Properties predicted by machine learning for known or invented materials.

ML-r2SCAN+rVV10 run on amorphous P₁₇.₆Hf₈.₂Sr₆.₉O₆₇.₃ (remark: a learned potential made the glass) finished: density = 4.39 g/cm³
ML-r2SCAN run on MoO_x-inserted amorphous SiO₂/HfO₂ at a cation dose of 10.9×10¹⁴ cm⁻² (remark: a learned potential made the glass; this method failed a lab check; the HfO2 is largely crystalline) finished: threshold shift = -0.245 V
ML-r2SCAN run on CdCu₃Sn₃RhF₂₄ (#2) finished: shear modulus = 24.1 GPa
ML-r2SCAN run on Ga2B3SbAs4 (Pmmm), temperature: 300 finished: mean lattice thermal conductivity with one isotope of each element at 300 K by the Boltzmann equation in r2SCAN = 43 W/(m K)
ML-r2SCAN+rVV10 run on C₁₂H₈N₂O₉P₂VZn₂ (#2) finished: mean electron effective mass = 14.3 m_e
ML-HSE06 run on Cs3Sb4O12 (P-1) finished: predicted band gap = 2.23 eV
ML-r2SCAN run on Si₁₂Fe₁₇ (#217) finished: predicted band gap = 0.00 eV
ML-r2SCAN+rVV10 run on MgS (100)/N (110) (Fd-3m) interface (remark: this method failed a lab check) finished: work of separation = 0.31 J/m²
ML-r2SCAN on a learned potential's paths run on ZrW₂B₆ (#166), W vacancy (V_{W}) diffusion, path: the easiest finished: migration barrier = 4.02 eV
ML-HSE06 run on KYO₄ (#25) finished: predicted band gap = 4.84 eV
ML-r2SCAN+rVV10 run on amorphous Ge₂₁.₆Zn₁₇.₆O₆₀.₈ (remark: a learned potential made the glass) finished: Young's modulus = 74 GPa
ML-r2SCAN run on CoIrGa₂ (#123) finished: predicted band gap = 0.00 eV